Learned estimates of DFT results for known or invented materials (not simulated directly):

When a-HfO2 with a RhW metal gate is calculated with ML-r²SCAN (remark: a learned potential made the glass; this method failed a lab check), the effective work function is 4.23 eV.